# Predictions of a model fitted to DFT for real and hypothetical materials (not calculations)

formula; space group; functional; optical reflectivity R at 450 nm [%]
trigonal LaTiNi₂Ge₂; P-3m1; ML-r²SCAN; 46.0
tetragonal AlNiIrGa; I-4m2; ML-r²SCAN; 44.5
trigonal BaCaCu₂Ge₂; P-3m1; ML-r²SCAN; 46.0
Sc5MgLa6; Pbam; ML-r²SCAN; 61.5
rhombohedral Mo₆C; R-3m; ML-r²SCAN; 57.5
Rb3Cu8As6; C2/m; ML-r²SCAN; 32.1
hexagonal Hf₈Zr₄ZnSi₂Ir₃; P-62m; ML-r²SCAN; 49.7
orthorhombic Pd₅As₃; Pmmn; ML-r2SCAN+rVV10; 50.1